Machine-learning estimates, not calculations

A Ti dopant on a Ca site paired with a Be dopant on a Ca site in cubic CaF₂ was studied in ML-estimated HSE06, where its E_bind (Fermi energy at mid-gap, energy released on pairing) equals 0.47 eV. Within surrogate HSE06, Y on Si's site next to interstitial vanadium (V, which isn't a vacancy) in β-Si3N4 in P63/m is found to have an E_bind ((Y_Si–vanadiumᵢ)× from Y_Si′ + vanadiumᵢ•, energy released on pairing) of 1.13 eV. A P dopant on a Ti site paired with a Mg dopant on a Ti site in rutile TiO₂ was studied in ML-HSE06, where its E_bind ((Mg_Ti–P_Ti)′ from Mg_Ti′′ + P_Ti•, energy released on pairing) equals 0.29 eV. Within ML-predicted HSE06, Al on Hf's site next to interstitial N in monoclinic HfO2 in P21/c is found to have an E_bind (neutral defects, energy released on pairing) of 3.05 eV.